| compound | functional | remark | result |
|---|---|---|---|
| interface of β-Ga2O3 with β-Ga0.5Al1.5O3, coherently strained to (001)-oriented β-Ga2O3 | an ML model of a dielectric-dependent hybrid+SOC | this method failed a lab check | conduction band discontinuity ΔE_c (positive if higher in β-Al1.5Ga0.5O3) 1.26 eV |
| interface of Pb0.5Sr0.5ZrO3 with BaZrO3, coherently strained to (001)-oriented PbTiO3 | an ML model of a dielectric-dependent hybrid+SOC | this method failed a lab check | conduction band discontinuity ΔE_c (positive if higher in BaZrO3) -0.22 eV |
| interface of β-In0.5Al0.5GaO3 with β-Ga1.75Al0.25O3, coherently strained to (001)-oriented β-Al1.25In0.5Ga0.25O3 | an ML model of a dielectric-dependent hybrid+SOC | this method failed a lab check | conduction band discontinuity ΔE_c (positive if higher in β-Al0.25Ga1.75O3) 0.19 eV |
| interface of La0.5Y0.5Al0.5In0.5O3 with SrGeO3, coherently strained to (001)-oriented SrSnO3 | an ML model of a dielectric-dependent hybrid+SOC | this method failed a lab check | conduction band discontinuity ΔE_c (positive if higher in SrGeO3) -3.56 eV |